Compound, Space group, Functional, Poisson's coefficient ν
La₅Bi₃Al₈O₂₄, R3, ML-r²SCAN, 0.240
Ba₃AsO, Pm3̄m, ML-r2SCAN+rVV10, 0.271
Cr₄Mn, C2/m, ML-r²SCAN, 0.230
CaLaFe₂Co₂Re₂, Cm, ML-r²SCAN, 0.322
La₃Sc₂MnCu₆, P1̄, ML-r²SCAN, 0.361
Hf₅GaSn₃, P6₃/mcm, ML-r²SCAN, 0.239
La4CoIn, F-43m, ML-r²SCAN, 0.346
YLa₅P₆, C2/m, ML-r²SCAN, 0.238
Gd₃BiO₇, Cmcm, ML-r²SCAN, 0.277
Na₂TiS₃, C2/m, ML-r2SCAN+rVV10, 0.237
FeMoO₂S₂, P3m1, ML-r2SCAN+rVV10, 0.288
SrScAu₂Zn, R3̄m, ML-r²SCAN, 0.377
Ra₃TaP₃O, R3̄, ML-r2SCAN+rVV10, 0.320
YWSbO₆, P2/c, ML-r2SCAN+U, 0.279
NbLiSi₂, P4/mmm, ML-r²SCAN, 0.205
Mg₃MnNi₂, Fd3̄m, ML-r²SCAN, 0.235
Ag₂AlBS₄, I4̄, ML-r²SCAN, 0.369
Be₂Si₂As₃P, C2, ML-r2SCAN+rVV10, 0.198
SrMg₂ZnSi, I4mm, ML-r²SCAN, 0.195
ZrNi5B2, Immm, ML-r²SCAN, 0.289
CaY2GeSe4, P2/m, ML-r²SCAN, 0.252
La₂₄Sc₁₆Sb₁₀Ir₅, R3̄m, ML-r²SCAN, 0.281
ErScS₃, Pnma, ML-r²SCAN, 0.300
Zr₂Fe₁₇C₃, R3̄m, ML-r²SCAN, 0.277
Mo₂NiAl, F4̄3m, ML-r²SCAN, 0.327
CaSr2SnSe4, Imma, ML-r2SCAN+rVV10, 0.246
Nb₃CoB₃, Cmcm, ML-r²SCAN, 0.211
Ca₂LaF₆, Immm, ML-r²SCAN, 0.301
NaTl₂FeO₂, P3̄, ML-r²SCAN, 0.300
CrIr₃O₆, R3̄c, ML-r2SCAN+U, 0.303
CeTi₂Se₆, R3̄, ML-r2SCAN+rVV10, 0.275
W5Ta4, I4/mmm, ML-r²SCAN, 0.329